Properties predicted by machine learning for possibly hypothetical materials (not calculations):

Crystal; Symmetry; Functional; Remark; Predicted bandgap [eV]
La2Pd4AuGe3; P-4m2; ML-DFT (r2SCAN); -; 0.00
La2Cu3Au; Fmmm; ML-DFT (r2SCAN); -; 0.00
TiBi9Sb3Rh3; P1; ML-DFT (r2SCAN); -; 0.00
Y17MgNi6Sn4; F-43m; ML-DFT (r2SCAN); -; 0.00
YIn14Ni; Amm2; ML-DFT (r2SCAN); -; 0.00
Tm3YZr; Pm-3m; ML-r2SCAN+rVV10; 4f levels left out; 0.00
Sc12Al9RuRh4; P4/mmm; ML-DFT (r2SCAN); -; 0.00
LiRbUS3; P2_13; ML-DFT (r2SCAN); -; 0.62
Na3BiI2Cl6; C2/m; ML-r2SCAN+U; -; 1.47
BaMn3Hg20; P4/mnc; ML-DFT (r2SCAN); -; 0.00
TiTa3N6; Cmm2; ML-DFT (r2SCAN); -; 0.00
RbW2SbO8; P-1; ML-DFT (r2SCAN); -; 3.37
Ta9Mn26Zn3Ru2; P3m1; ML-DFT (r2SCAN); -; 0.00
Fr2CdBr2F2; Cmce; ML-r2SCAN+rVV10; -; 3.82
Ca5IrAu2; Pbam; ML-DFT (r2SCAN); -; 0.00
Li2YZnSi2Te3O4; P1; ML-DFT (r2SCAN); -; 1.31